Approximate values from a learned model

With ML-r2SCAN+rVV10, we obtain for the interface between Pd(001) and WB(110) (α-MoB structure) an interface spacing of 1.57 Å. With ML-DFT-r2SCAN, we obtain for N2O5Sn4 in I4cm, #108 a maximum longitudinal piezoelectric voltage coefficient g_33* of 11 mV m/N. Calculations on Al8Cr4Lu in I4/mmm, #139 with ML-DFT-r2SCAN (remark: probably metallic, and in good metals electrons carry most of the heat) yield a κ_L,min of 1.33 W/(m·K). With ML-DFT-r2SCAN, we obtain for InO7TaY2 in P2/c, #13 a phonon free energy F_ph(1000 K) of -232 meV per atom. Calculations on Ir2Si9 in P21/c, #14 with ML-DFT-r2SCAN yield an elastic stiffness constant C13 of 82 GPa. With ML-r2SCAN+rVV10 shifted to the HSE06 gap, we obtain for CdGe2La2P8 in P21, #4 a birefringence in the long-wavelength limit of 0.136. With ML-r2SCAN+rVV10, we obtain for Cs2Li2P2S11Te2 in Cm, #8 a tensile modulus of 20.6 GPa. Calculations on NTi3Zr in Pm-3m, #221 with ML-DFT-r2SCAN yield a bulk modulus (K) of 155 GPa. Calculations on Y5Pd4In in P4/mmm with ML-DFT-r2SCAN yield a predicted band gap with SOC of 0.00 eV. With ML-DFT-r2SCAN, we obtain for Ni2Ti5W in I4/mmm, #139 an electronic density of states N(E_F) with SO coupling of 0.95 per eV per atom. Calculations on B11Co13Mn3Sm4 in Pnma, #62 with ML-r2SCAN+rVV10 (remark: 4f moments left out) yield an energy advantage of parallel spin alignment over the best alternative arrangement of -18 meV per magnetic atom. With ML-DFT-r2SCAN, we obtain for Al2Pt7Sn in I4/mmm, #139 a bulk modulus (K) of 209 GPa.